# ML estimates for materials that may not exist (not calculations)

a-AlTaOx (Al:Ta = 79:21) by ML-r²SCAN+rVV10 (remark: a learned potential made the glass) -> density 4.68 g cm⁻³
a-Zr0.41Mg0.35Ga0.13In0.11Ox by ML-r²SCAN+rVV10 (remark: a learned potential made the glass) -> density 4.90 g cm⁻³
amorphous Si72Al20Ba5Y3 oxide by ML-r²SCAN+rVV10 (remark: a learned potential made the glass) -> density 2.60 g cm⁻³
a-B-Sc-Y-O-N (cation ratio B:Sc:Y = 67:23:10, N/(N+O) = 0.24) by ML-r²SCAN+rVV10 (remark: a learned potential made the glass) -> density 2.95 g cm⁻³
a-Ta0.35Zr0.26Al0.24Bi0.15Ox by ML-r²SCAN+rVV10 (remark: a learned potential made the glass) -> density 6.59 g cm⁻³
a-Hf-Zr-O-N (cation ratio Hf:Zr = 58:42, N/(N+O) = 0.1) by ML-r²SCAN+rVV10 (remark: a learned potential made the glass) -> density 7.92 g cm⁻³
a-La-Zr-O-N (cation ratio La:Zr = 60:40, N/(N+O) = 0.32) by ML-r²SCAN+rVV10 (remark: a learned potential made the glass) -> density 5.91 g cm⁻³
a-Ti0.43Al0.35Zr0.22Ox by ML-r²SCAN+rVV10 (remark: a learned potential made the glass) -> density 4.10 g cm⁻³
a-Ge–As–Te (25 at.% Ge, 17 at.% As and 58 at.% Te) by ML-r²SCAN+rVV10 (remark: a learned potential made the glass) -> density 5.30 g cm⁻³
a-Sb–Se (55 at.% Sb and 45 at.% Se) by ML-r²SCAN+rVV10 (remark: a learned potential made the glass) -> density 5.54 g cm⁻³
amorphous W70Si30 oxide by ML-r²SCAN+rVV10 (remark: a learned potential made the glass) -> density 4.60 g cm⁻³
amorphous Si66P14La14B6 oxide by ML-r²SCAN+rVV10 (remark: a learned potential made the glass) -> density 2.87 g cm⁻³